crystal & symmetry & theory & remark & result \\
\hline
P-3m1 HfS2(0001)/R-3m RbDyS2(0001) heterointerface & - & ML-r²SCAN+rVV10 with HSE06 band edges & 4f levels left out & conduction band lineup (HfS2 measured from RbDyS2) -2.61 eV \\
Ga2InNiCa & I-4m2 & ML-r²SCAN & - & ρ_0λ along the best axis 11.1 ×10⁻¹⁶ Ω m² \\